# Machine-learning estimates for possibly hypothetical materials

* a-Hf0.5Y0.31Ta0.19O1.94: ML-r²SCAN+rVV10 (remark: a learned potential made the glass) density 8.0 g/cm^3
* a-Ge0.23Te0.18S0.59: ML-r²SCAN+rVV10 (remark: a learned potential made the glass) density 3.3 g/cm^3
* amorphous Al33Fe27B22La18 oxide: ML-r²SCAN+rVV10 (remark: a learned potential made the glass) density 4.2 g/cm^3
* a-Hf0.55Ti0.23Si0.22O2: ML-r²SCAN+rVV10 (remark: a learned potential made the glass) density 6.6 g/cm^3